Surrogate-model predictions

Q: What does estimated DFT-HSE06 give for a complex of a phosphorus monovacancy and lithium at an interstitial site (V_P–Li_i) in InP?
A: The binding energy (positive if they attract) (between neutral defects) is 1.06 eV.

Task: estimate the ML-predicted DFT-HSE06 result for a complex of a substitutional aluminum impurity at the titanium site and a substitutional beryllium impurity at the titanium site (Al_Ti–Be_Ti) in tetragonal SrTiO3 [I4/mcm, tetragonal] (remark: shallow levels aren't counted).
Answer: transition level above valence band (0/-1) 0.66 eV

Q: What does surrogate DFT-HSE06 give for Nb on Ga's site next to Zr on Ga's site in wurtzite GaN [P63mc] (remark: shallow levels aren't counted)?
A: The transition level above valence band (+2/+1) is 2.12 eV.

Task: estimate the ML-predicted DFT-r2SCAN result for Bi_i migration in zircon-type HfSiO4 (charge state +5).
Answer: migration barrier 1.79 eV

Task: estimate the surrogate DFT-HSE06 result for a complex of a substitutional silver impurity at the carbon site and manganese at an interstitial site (Ag_C–Mn_i) in 3C-SiC [F-43m, cubic] (remark: shallow levels aren't counted).
Answer: transition level below conduction band (+2/+1) 1.59 eV

Task: estimate the estimated DFT-HSE06 result for a complex of a substitutional phosphorus impurity and cobalt at an interstitial site (P_Si–Co_i) in Si (remark: shallow levels aren't counted).
Answer: transition level above valence band (+2/+1) 0.6 eV

Q: What does estimated DFT-r2SCAN give for Fe_i migration in polar orthorhombic HfO2 (charge state +3)?
A: The migration barrier is 2.91 eV.

Q: What does ML-predicted DFT-r2SCAN give for N_i migration in α-quartz GeO2 (charge state -3)?
A: The migration barrier is 1.7 eV.

Task: estimate the ML-predicted DFT-HSE06 result for a complex of a substitutional gallium impurity at the sulfur site and sodium at an interstitial site (Ga_S–Na_i) in zinc-blende ZnS [F-43m, cubic].
Answer: binding energy (positive if they attract) (Ga_S(+1) + Na_i(+1) → Ga_S–Na_i(+2)) -0.13 eV

Task: estimate the ML-predicted DFT-HSE06 result for a complex of a substitutional carbon impurity at the indium site and interstitial oxygen (C_In–O_i) in cubic In2O3.
Answer: binding energy (positive if they attract) (C_In(+1) + O_i(+1) → C_In–O_i(+2)) 1.04 eV

Task: estimate the ML-estimated DFT-HSE06 result for Au_i migration in fluorite-type CaF2 (charge state -1).
Answer: migration barrier 0.99 eV

Task: estimate the ML-predicted DFT-HSE06 result for a complex of a substitutional lithium impurity at the zirconium site and a substitutional tungsten impurity at the hafnium site (Li_Zr–W_Hf) in HfZrO4 [Pc, monoclinic] (chemically ordered alloy).
Answer: binding energy (positive if they attract) (between neutral defects) 4.68 eV

Task: estimate the estimated DFT-r2SCAN result for B_i migration in AlAs (charge state 0).
Answer: migration barrier 0.8 eV

Task: estimate the ML-estimated DFT-HSE06 result for Be on Si's site next to N on O's site in alpha-quartz SiO2 [P3221].
Answer: binding energy (positive if they attract) (Be_Si(-2) + N_O(0) → Be_Si–N_O(-2)) -0.03 eV

Q: What does surrogate DFT-HSE06 give for Cl on O's site next to Ga on Ti's site in rutile TiO2 [P42/mnm]?
A: The binding energy (positive if they attract) (Fermi level at the host's own trapped hole's level) is 0.87 eV.

Task: estimate the ML-estimated DFT-HSE06 result for a complex of a substitutional lithium impurity at the aluminum site and a substitutional silicon impurity at the nitrogen site (Li_Al–Si_N) in AlN.
Answer: binding energy (positive if they attract) (Li_Al(0) + Si_N(+2) → Li_Al–Si_N(+2)) 5.42 eV

Q: What does ML-predicted DFT-HSE06 give for a complex of a substitutional chlorine impurity at the oxygen site and a substitutional titanium impurity at the copper site (Cl_O–Ti_Cu) in Cu2O [Pn-3m, cubic]?
A: The binding energy (positive if they attract) (between neutral defects) is 1.52 eV.

Q: What does ML-estimated DFT-HSE06 give for a complex of a substitutional nitrogen impurity at the oxygen site and a substitutional nitrogen impurity at the oxygen site (N_O–N_O) in rutile SnO2 [P42/mnm, tetragonal]?
A: The binding energy (positive if they attract) (N_O(0) + N_O(+3) → N_O–N_O(+3)) is 3.35 eV.

Q: What does estimated DFT-HSE06 give for a complex of a substitutional hafnium impurity at the gallium site and fluorine at an interstitial site (Hf_Ga–F_i) in β-Ga2O3 [C2/m, monoclinic]?
A: The binding energy (positive if they attract) (Fermi level at mid-gap) is 1.01 eV.

Task: estimate the ML-DFT-HSE06 result for a complex of a substitutional sodium impurity at the zinc site and fluorine at an interstitial site (Na_Zn–F_i) in ZnO.
Answer: binding energy (positive if they attract) (Na_Zn(-1) + F_i(0) → Na_Zn–F_i(-1)) 0.74 eV

Task: estimate the ML-DFT-HSE06 result for interstitial Ni next to interstitial Ni in Si2N2O [Cmc21].
Answer: binding energy (positive if they attract) (Ni_i(0) + Ni_i(0) → Ni_i–Ni_i(0)) 0.58 eV

Task: estimate the ML-estimated DFT-HSE06 result for a complex of a substitutional boron impurity and fluorine at an interstitial site (B_C–F_i) in C [Fd-3m, cubic].
Answer: binding energy (positive if they attract) (B_C(-1) + F_i(-1) + h⁺ → B_C–F_i(-1)) 0.28 eV

Q: What does surrogate DFT-HSE06 give for a complex of a substitutional gallium impurity at the oxygen site and an oxygen monovacancy (Ga_O–V_O) in monoclinic ZrO2 (remark: shallow levels aren't counted)?
A: The transition level above valence band (-1/-2) is 4.67 eV.

Q: What does ML-DFT-HSE06 give for a complex of a substitutional barium impurity at the silicon site and a substitutional selenium impurity at the oxygen site (Ba_Si–Se_O) in zircon-type ZrSiO4 (remark: shallow levels aren't counted)?
A: The transition level above valence band (0/-1) is 3.05 eV.